Estimated by a model fitted to DFT

According to estimated HSE06, interstitial K directly beside Be substituting for Si in HfSiO4 (space group I41/amd) has a neutral binding energy of 6.8 eV. According to ML-predicted DFT-HSE06, Na incorporated on the Zr sublattice adjacent to interstitial vanadium in m-zirconium dioxide has an association energy for Na(Zr)⁻ + vanadiumᵢ³⁺ + h⁺ → (Na(Zr)–vanadiumᵢ)³⁺ (positive means attraction) of 1.52 eV. According to estimated HSE06, the N_i defect as a nearest neighbour of W substituting for Ti in rutile (TiO2) has a defect-pair binding energy for W_Ti(+1) + N_i(-1) → W_Ti–N_i(0) of 0.39 eV. According to ML-estimated HSE06, the Au_Si-Pt_Si complex in silicon has a fixed-charge binding energy for Au_Si(-1) + Pt_Si(0) → Au_Si–Pt_Si(-1) of 1.59 eV. At the estimated HSE06 level, a complex of fluorine replacing an arsenic atom and lanthanum in place of one gallium atom in zinc-blende GaAs shows a binding energy with pair and constituents neutral of 1.33 eV. At the surrogate HSE06 level, a complex of Fe at an Al site and Zn in place of one Al atom in wurtzite AlN (remark: shallow levels aren't counted) shows a -1/-2 thermodynamic level below the CBM of 1.61 eV. At the surrogate HSE06 level, the nearest-neighbour pair of the Ga_C substitutional defect and B substituting for C in diamond (remark: shallow levels aren't counted) shows a (+1/0) level measured from the valence band maximum of 0.13 eV. According to ML-estimated HSE06, one Li atom in place of a host Hf atom immediately neighbouring Si at a site normally held by Hf in ferroelectric orthorhombic HfO2 has a charge-conserving binding energy for Li_Hf(-1) + Si_Hf(0) → Li_Hf–Si_Hf(-1) of 1.3 eV. At the ML-r2SCAN level, vacancy-mediated Na diffusion in GaN (space group P63mc) (wurtzite, on Ga's site, paired with a vacancy of Ga, charge -5) shows a long-range migration barrier of 2.24 eV. At the surrogate HSE06 level, a Zr_In substitution paired with a N_i interstitial in bixbyite In2O3 shows a binding energy for Zr_In(+1) + N_i(+1) → Zr_In–N_i(+2) of -0.05 eV. At the surrogate HSE06 level, Ta on interstitial sites, q = +5 in WS2 (space group P63/mmc) (bulk 2H) shows a migration enthalpy of 1.69 eV. At the ML-predicted HSE06 level, the first-neighbour pair formed by the Sr_Sn substitutional defect and W on the Sn sublattice in romarchite (SnO) shows a binding energy at E_F = the conduction band's bottom of 0.12 eV. At the ML-r2SCAN level, the -2 state of C in interstitial configuration in α-quartz SiO2 shows a migration barrier of 2.04 eV. According to ML-HSE06, the 0 state of the Fe interstitial in LaAlO3 (rhombohedral) has a long-range migration barrier of 0.93 eV. According to ML-predicted HSE06, interstitial Ni with one C atom in place of a host O atom as its nearest neighbour in sinoite (Si2N2O) (remark: shallow levels aren't counted) has an energy of the +1/0 transition below the conduction band bottom of 4.7 eV. According to ML-HSE06, the N_O-W_Sn complex in rutile SnO2 (remark: shallow levels aren't counted) has a +7/+6 thermodynamic level below the CBM of 2.72 eV. According to surrogate r2SCAN, mobile interstitial F in the +1 charge state in Y2O3 (bixbyite) has an activation energy for migration of 2.17 eV. According to ML-predicted HSE06, the nearest-neighbour pair of one Br atom in place of a host O atom and the S-on-O substitution in hexagonal La2O3 (space group P-3m1) (remark: shallow levels aren't counted) has an energy of the +5/+3 transition above the valence band top of 1.36 eV. At the ML-HSE06 level, the first-neighbour pair formed by I occupying one O site and Mn on the Hf sublattice in HfZrO4 (space group Pc) (an ordered alloy) shows a charge-conserving binding energy for I_O(-1) + Mn_Hf(-3) → I_O–Mn_Hf(-4) of 1.07 eV. According to surrogate HSE06, a single W atom replacing Mo as a nearest neighbour of Co at an interstitial site in 2H-MoS2 (space group P63/mmc) has a neutral binding energy of -0.07 eV. At the surrogate r2SCAN level, vacancy-mediated Mg_C (V_C partner), q = -2 in 3C-SiC shows a long-range migration barrier of 4.9 eV. According to ML-estimated r2SCAN, N_int with charge +1 in GaSb (space group F-43m) (zinc-blende) has a migration barrier of 0.74 eV. At the ML-estimated r2SCAN level, mobile interstitial Co in the 0 charge state in Ga2O3 (space group C2/m) (β-phase) shows a hopping barrier for long-range diffusion of 0.09 eV. At the surrogate HSE06 level, a complex of Al at a Zn site and Fe in place of one Zn atom in zinc-blende ZnSe (space group F-43m) shows a Fermi-level-dependent binding energy at mid-gap of 0.12 eV.